Estimated by a model fitted to DFT

At the estimated HSE06 level, Mn at an interstitial site and Mg at a site normally held by Hf on neighbouring sites in HfO2 in Pca21 shows a neutral-state association energy of 5.87 eV.
At the ML-predicted HSE06 level, a copper atom at an interstitial site beside arsenic substituting for silicon in c-Si shows a binding energy at E_F = the valence band's top of -0.42 eV.
At the ML-HSE06 level, a B_Si substitution paired with a Ca_Si substitution in α-quartz SiO2 shows a charge-conserving binding energy for B_Si(0) + Ca_Si(0) → B_Si–Ca_Si(0) of 2.48 eV.
According to ML-estimated HSE06, the F_As-Se_As pair in zinc-blende GaAs in F-43m has a complex binding energy with E_F at the conduction band's bottom of 1.02 eV.